Estimates for ideal, clean interfaces

ML-predicted r2SCAN+rVV10 predicts that cubic SrZrO3(110) with a tetragonal Bi2O2Te(103) overlayer has an interface separation energy of 1.1 J m-2.